{"compound": "Sc3Ti6Cu3P9C2N", "space_group": "Cmmm", "method": "ML-r²SCAN", "B_0 [GPa]": 145}